crystal & method & remark & result \\
\hline
Al0.125Ga0.875P0.625Sb0.375/GaAs on GaAs(110) & ML-HSE06 with spin–orbit coupling & this method failed a lab check & valence-band edge of Al0.125Ga0.875P0.625Sb0.375 above that of GaAs 0.21 eV \\
interface of GaAs with MgSSe (Se content 12.5%), strained to Si0.90625Ge0.09375 (001) & ML-HSE06 with spin–orbit coupling & this method failed a lab check & valence-band edge of GaAs above that of MgS0.875Se0.125 2.38 eV \\
interface of Al0.625Ga0.375P0.3125As0.6875 with AlGaAs (Al content 43.75%), strained to GaAs (001) & ML-HSE06 with spin–orbit coupling & this method failed a lab check & valence-band edge of Al0.625Ga0.375P0.3125As0.6875 above that of Al0.4375Ga0.5625As -0.20 eV \\
interface of InAlP (In content 87.5%) with In0.4375Al0.3125Ga0.25P, strained to GaAs (001) & ML-HSE06 with spin–orbit coupling & this method failed a lab check & valence-band edge of In0.875Al0.125P above that of In0.4375Al0.3125Ga0.25P 0.24 eV \\
interface of AlP with In0.5Al0.125Ga0.375P, strained to AlP (001) & ML-HSE06 with spin–orbit coupling & this method failed a lab check & valence-band edge of AlP above that of In0.5Al0.125Ga0.375P -0.69 eV \\
ZnSe0.875Te0.125/In0.3125Al0.6875As on ZnSe(001) & ML-HSE06 with spin–orbit coupling & this method failed a lab check & valence-band edge of ZnSe0.875Te0.125 above that of In0.3125Al0.6875As -0.46 eV \\
interface of InGaSb (In content 18.75%) with ZnCdSe (Zn content 31.25%), strained to InP (001) & ML-HSE06 with spin–orbit coupling & this method failed a lab check & valence-band edge of In0.1875Ga0.8125Sb above that of Zn0.3125Cd0.6875Se 1.71 eV \\
interface of In0.625Al0.0625Ga0.3125As with In0.1875Ga0.8125As0.6875Sb0.3125, strained to InP (001) & ML-HSE06 with spin–orbit coupling & this method failed a lab check & valence-band edge of In0.625Al0.0625Ga0.3125As above that of In0.1875Ga0.8125As0.6875Sb0.3125 -0.31 eV \\
interface of ZnMgS (Zn content 18.75%) with InAlP (In content 37.5%), strained to InP (001) & ML-HSE06 with spin–orbit coupling & this method failed a lab check & valence-band edge of Zn0.1875Mg0.8125S above that of In0.375Al0.625P -1.51 eV \\
interface of GaAsSb (Sb content 31.25%) with In0.875Ga0.125As0.375P0.625, strained to GaAs (001) & ML-HSE06 with spin–orbit coupling & this method failed a lab check & valence-band edge of GaAs0.6875Sb0.3125 above that of In0.875Ga0.125As0.375P0.625 0.52 eV \\
interface of AlP with Al0.8125Ga0.1875As0.3125Sb0.6875, strained to InP (001) & ML-HSE06 with spin–orbit coupling & this method failed a lab check & valence-band edge of AlP above that of Al0.8125Ga0.1875As0.3125Sb0.6875 -0.92 eV \\
interface of InPSb (Sb content 18.75%) with MgSeTe (Te content 6.25%), strained to Zn0.75Cd0.25Se (001) & ML-HSE06 with spin–orbit coupling & this method failed a lab check & valence-band edge of InP0.8125Sb0.1875 above that of MgSe0.9375Te0.0625 1.55 eV \\
interface of GeSn (Sn content 6.25%) with SiGe (Ge content 40.625%), strained to Si0.75Ge0.25 (001) & ML-HSE06 with spin–orbit coupling & this method failed a lab check & valence-band edge of Ge0.9375Sn0.0625 above that of Si0.59375Ge0.40625 0.78 eV \\
Ge/Zn0.625Cd0.375S on GaAs(001) & ML-HSE06 with spin–orbit coupling & this method failed a lab check & valence-band edge of Ge above that of Zn0.625Cd0.375S 1.98 eV \\
interface of In0.1875Al0.125Ga0.6875As0.8125P0.1875 with Ge, strained to GaAs (001) & ML-HSE06 with spin–orbit coupling & this method failed a lab check & valence-band edge of In0.1875Al0.125Ga0.6875As0.8125P0.1875 above that of Ge -0.66 eV \\
interface of In0.4375Al0.375Ga0.1875As with CdMgSe (Cd content 6.25%), strained to In0.65Ga0.35As (001) & ML-HSE06 with spin–orbit coupling & this method failed a lab check & valence-band edge of In0.4375Al0.375Ga0.1875As above that of Cd0.0625Mg0.9375Se 1.61 eV \\